ML estimates for real and hypothetical materials (not simulated directly).

La₄Se₃SF₄ (P1)
functional: ML-r2SCAN+rVV10
shear modulus: 39.3 GPa

MnV₃B₄ (Pmm2)
functional: ML-r2SCAN
shear modulus: 236 GPa

AlScEuO₄ (I4mm)
functional: ML-r2SCAN
shear modulus: 103 GPa

SnGa₂Cd₂Se₇ (I4̄2m)
functional: ML-r2SCAN+rVV10
shear modulus: 17.4 GPa

Sr6Ni5O15 (R-3)
functional: ML-r2SCAN+U
shear modulus: 56 GPa

Pd13Al2 (P-1)
functional: ML-r2SCAN
shear modulus: 46.2 GPa

AlZnPtPd (F4̄3m)
functional: ML-r2SCAN
shear modulus: 32.3 GPa

Bi2Fe2O5 (P3)
functional: ML-r2SCAN+U
shear modulus: 22.1 GPa

KBAl₄O₂N₄ (I4̄m2)
functional: ML-r2SCAN+rVV10
shear modulus: 81 GPa

Ga₁₆Si₉Mo₆RhO₄₈ (P312)
functional: ML-r2SCAN
shear modulus: 75 GPa

Ru2TiGe (P41212)
functional: ML-r2SCAN
shear modulus: 107 GPa

ZrTb₃S₆ (Pnnm)
functional: ML-r2SCAN+D4
shear modulus: 48.2 GPa

GaFeScTa (F4̄3m)
functional: ML-r2SCAN
shear modulus: 59 GPa

PdCo₂Se₄ (C2/m)
functional: ML-r2SCAN
shear modulus: 35.5 GPa

V₅Mg₆Li₆SbO₂₄ (P1)
functional: ML-r2SCAN
shear modulus: 47.2 GPa

Ir₂Cu₃ (Pmmm)
functional: ML-r2SCAN+rVV10
shear modulus: 95 GPa

ScYPr₂O₆ (Fmmm)
functional: ML-r2SCAN+rVV10
shear modulus: 66 GPa

F₅Ta₂ (C2/m)
functional: ML-r2SCAN
shear modulus: 25.1 GPa

Mo2TeI2 (Cmcm)
functional: ML-r2SCAN+D4
shear modulus: 14.3 GPa

VCuLi₂O₄ (P4₂/n)
functional: ML-r2SCAN+U
shear modulus: 23.1 GPa

AlHo₃Li₄Se₈ (Aea2)
functional: ML-r2SCAN+rVV10
shear modulus: 28.0 GPa

SnLa₂BaS₂ (P3̄m1)
functional: ML-r2SCAN+rVV10
shear modulus: 30.5 GPa

InMn₇N₂ (Fm3̄m)
functional: ML-r2SCAN
shear modulus: 77 GPa

GaIrSnH2 (P63/mmc)
functional: ML-r2SCAN
shear modulus: 37.1 GPa